Approximate values from a learned model for known or invented materials (not calculations).

ML-r2SCAN with hybrid band edges gives amorphous Sm0.8Ga0.2O1.5 on 4H-SiC (remark: a learned potential made the glass; this method failed a lab check; 4f levels left out) a conduction band offset (CBO, barrier for electrons) of -0.19 eV.
ML-r2SCAN with hybrid band edges predicts that the GaN/a-La$_{0.5}$Sc$_{0.5}$O$_{0.91}$N$_{0.39}$ interface (remark: a learned potential made the glass; this method failed a lab check) has a conduction band offset (CBO, barrier for electrons) of 0.99 eV.
ML-r2SCAN with hybrid band edges predicts that the InAlAs$_2$/a-Ta$_{0.7}$Mg$_{0.3}$O$_{2.05}$ interface (remark: a learned potential made the glass; this method failed a lab check) has a conduction band offset (CBO, barrier for electrons) of 1.28 eV.
ML-r2SCAN with hybrid band edges gives the Si$_3$Ge/a-CaO interface (remark: a learned potential made the glass; this method failed a lab check) a conduction band offset (CBO, barrier for electrons) of 1.30 eV.
ML-r2SCAN with hybrid band edges gives the GaN/a-Ca$_{0.9}$Ho$_{0.1}$O$_{1.05}$ interface (remark: a learned potential made the glass; this method failed a lab check; 4f levels left out) a conduction band offset (CBO, barrier for electrons) of 1.02 eV.
ML-r2SCAN with hybrid band edges gives the single-layer WS$_2$/a-Si$_{0.7}$Lu$_{0.3}$O$_{1.13}$N$_{0.48}$ interface (remark: a learned potential made the glass; this method failed a lab check) a conduction band offset (CBO, barrier for electrons) of 2.15 eV.
ML-r2SCAN with hybrid band edges predicts that the GaN/a-B$_{0.7}$Pr$_{0.3}$O$_{1.5}$ interface (remark: a learned potential made the glass; this method failed a lab check; 4f levels left out) has a conduction band offset (CBO, barrier for electrons) of 3.23 eV.
ML-r2SCAN with hybrid band edges predicts that the GaN/a-Ho$_{0.6}$Ta$_{0.4}$S$_{1.16}$N$_{0.5}$ interface (remark: a learned potential made the glass; this method failed a lab check; 4f levels left out) has a conduction band offset (CBO, barrier for electrons) of 0.75 eV.
ML-r2SCAN with hybrid band edges predicts that the Ge$_7$Sn/a-HfCaO$_3$ interface (remark: a learned potential made the glass; this method failed a lab check) has a conduction band offset (CBO, barrier for electrons) of 3.20 eV.
ML-r2SCAN with hybrid band edges predicts that the GaN/a-Ca$_{0.6}$Nb$_{0.4}$O$_{1.6}$ interface (remark: a learned potential made the glass; this method failed a lab check) has a conduction band offset (CBO, barrier for electrons) of 1.46 eV.
ML-r2SCAN with hybrid band edges predicts that the Si/a-Hf$_2$Nb$_2$O$_9$ interface (remark: a learned potential made the glass; this method failed a lab check) has a conduction band offset (CBO, barrier for electrons) of 0.48 eV.
ML-r2SCAN with hybrid band edges gives the Si$_3$Ge/a-MgO interface (remark: a learned potential made the glass; this method failed a lab check) a conduction band offset (CBO, barrier for electrons) of 1.63 eV.
ML-r2SCAN with hybrid band edges predicts that the single-layer MoS$_2$/a-B$_{0.6}$Al$_{0.4}$O$_{1.5}$ interface (remark: a learned potential made the glass; this method failed a lab check) has a conduction band offset (CBO, barrier for electrons) of 2.99 eV.
ML-r2SCAN with hybrid band edges gives the 4H-SiC/a-Ga$_{0.6}$Si$_{0.4}$O$_{1.24}$N$_{0.31}$ interface (remark: a learned potential made the glass; this method failed a lab check) a conduction band offset (CBO, barrier for electrons) of 0.09 eV.
ML-r2SCAN with hybrid band edges predicts that the Ge/a-AlO$_{0.91}$N$_{0.39}$ interface (remark: a learned potential made the glass; this method failed a lab check) has a conduction band offset (CBO, barrier for electrons) of 2.26 eV.
ML-r2SCAN with hybrid band edges gives the Ga$_2$AsP/a-Y$_{0.5}$In$_{0.5}$O$_{1.29}$N$_{0.14}$ interface (remark: a learned potential made the glass; this method failed a lab check) a conduction band offset (CBO, barrier for electrons) of -0.50 eV.
ML-r2SCAN with hybrid band edges gives the GaN/a-Pr$_{0.8}$Zr$_{0.2}$O$_{1.6}$ interface (remark: a learned potential made the glass; this method failed a lab check; 4f levels left out) a conduction band offset (CBO, barrier for electrons) of 1.56 eV.
ML-r2SCAN with hybrid band edges predicts that the Ge/a-Zr$_{0.8}$Hf$_{0.2}$O$_{1.22}$N$_{0.52}$ interface (remark: a learned potential made the glass; this method failed a lab check) has a conduction band offset (CBO, barrier for electrons) of 1.50 eV.
ML-r2SCAN with hybrid band edges gives the GaN/a-Sn$_{0.8}$Al$_{0.2}$O$_{1.9}$ interface (remark: a learned potential made the glass; this method failed a lab check) a conduction band offset (CBO, barrier for electrons) of -0.83 eV.
ML-r2SCAN with hybrid band edges predicts that amorphous Lu2Sn2O7 on 4H-SiC (remark: a learned potential made the glass; this method failed a lab check) has a conduction band offset (CBO, barrier for electrons) of -1.17 eV.
ML-r2SCAN with hybrid band edges gives amorphous Zr0.7Si0.3O2 on monolayer MoSe2 (remark: a learned potential made the glass; this method failed a lab check) a conduction band offset (CBO, barrier for electrons) of 1.57 eV.
ML-r2SCAN with hybrid band edges predicts that the Ge$_7$Sn/a-Be$_{0.6}$Sr$_{0.4}$O interface (remark: a learned potential made the glass; this method failed a lab check) has a conduction band offset (CBO, barrier for electrons) of 3.26 eV.
ML-r2SCAN with hybrid band edges predicts that the single-layer WS$_2$/a-Be$_{0.7}$Ti$_{0.3}$O$_{1.3}$ interface (remark: a learned potential made the glass; this method failed a lab check) has a conduction band offset (CBO, barrier for electrons) of 1.23 eV.
ML-r2SCAN with hybrid band edges predicts that the GaN/a-Nd$_{0.8}$Ti$_{0.2}$O$_{1.6}$ interface (remark: a learned potential made the glass; this method failed a lab check; 4f levels left out) has a conduction band offset (CBO, barrier for electrons) of 1.57 eV.